ML estimates (not first-principles results).

Calculations on Mg2CuNi3Sb6Pt8 [Pmm2] with ML-r²SCAN yield an interband ε2 (0.75 eV) of 47.8.

With ML-r²SCAN, we obtain for Ti2Nb3Ge3 [P63/mcm] an interband ε2 (0.75 eV) of 39.3.

With ML-r²SCAN, we obtain for NbTeSb [Fddd] an interband ε2 (0.75 eV) of 21.3.

With ML-r²SCAN, we obtain for Ge16HoRh7Ru7 [Pmma] an interband ε2 (0.75 eV) of 21.8.